Compound; Symmetry; System; Theory; Remark; Result
Pm-3m SrTl(110) on F-43m ZnSe(110); -; -; ML-r2SCAN+rVV10; this method failed a lab check; interfacial work of separation 1.1 J/m^2
amorphous 32.5Ta2O5-57GeO2-10.6HfO2 (mol%); -; -; ML-r2SCAN with HSE06's shift; "a learned potential made the glass; this method failed a lab check"; predicted Tauc gap 5.0 eV
Ti2Sb2O7; Ima2, orthorhombic; -; ML-r2SCAN; without LO-TO splitting; top zone-centre optical mode 828 cm-1
fcc In; -; single manganese impurity atom; ML-r2SCAN; -; dissolution energy from the elemental solute 0.4 eV
Sr3Ga2O6; Cmc21; Sr and Ga on each other's sites, charge: 0; ML-r2SCAN; -; antisite pair formation energy (nearby sites) 2.8 eV
Nb5Mo4Mn; P4/mmm; -; ML-r2SCAN; -; shear elastic modulus 71 GPa
amorphous 31.1Ta2O5-48.5HfO2-9.8Al2O3-10.6Nb2O5 (mol%); -; -; ML-r2SCAN+rVV10; a learned potential made the glass; dens. 7.2 g cm⁻³
TaLa3O7; C222_1, orthorhombic; -; ML-HSE06; -; predicted band gap 5.1 eV